Estimated by a model fitted to DFT

{"formula": "tetragonal AgInTe2(110) covered by tetragonal RuO2(100)", "xc": "ML-estimated r2SCAN+rVV10", "remark": "this method failed a lab check: work of separation", "separation work [J/m²]": 0.89}
{"formula": "tetragonal In(001) covered by tetragonal Co2B(211)", "xc": "ML-estimated r2SCAN+rVV10", "separation work [J/m²]": 2.33}